Estimates, from a fitted model

compound | ML-estimated shear modulus [GPa]
Zr2SiC is 104
Ti₃Si₀.₇₂Ge₀.₂₈C₂ is 137
KSbMoO₆ is 37.0
Dy₆Bi (space group R3̄m) is 26.6
BaK0.4Rb0.6F3 (space group Pm-3m) is 18.6
Zn₃NiSe₄ is 22.9
Ca₂YCu₃O₇ is 66
Ho₀.₉₄Y₀.₀₆TiGe (space group P4/nmm) is 51
La₃Mg₂Al₃Te₂S₉ is 26.0
SrBa(GeO₃)₂ is 41.0
MoC is 238
ZrTa₂ is 34.1
BaAl₂Sm₂O₇ is 99
P₄In₃ is 30.5
MgCdSn₂As₄ is 24.1
CsSc₂F₇ is 31.6
CTe is 17.5
CS is 2.69
Ti₃Si₀.₆₅Ge₀.₃₅C₂ is 136
Hf₀.₈Ti₀.₂C₀.₉₆₇ is 189
TiC0.485N0.485 is 203
SiNiO3 is 79
AlFe₂C is 96
InRu is 73